Estimates, from a fitted model

# ML-estimated rigidity [GPa]; ML-estimated compression modulus [gigapascals]; ML-estimated atomic volume [Å³]; ML-estimated Young's modulus [GPa]; ML-estimated Debye temperature [kelvins]
Ba₃MgBr₂O₉ 31 57 16.03 77 315
Hf2Ti4Ag3Ru2 59 143 16.95 160 296
Hf(CoGe)₆ 100 180 13.19 260 459
TiMoFe 80 201 14.25 230 431
Fe₃Si₅As₂O₁₆ 44 79 11.97 110 489
K₂SnF₆ 14 26.3 15.23 34 257
BaNi 12 29.2 28.6 31 152
TaC₀.₇₉₅₂Bi₀.₁₉₈₈ 110 222 13.40 280 360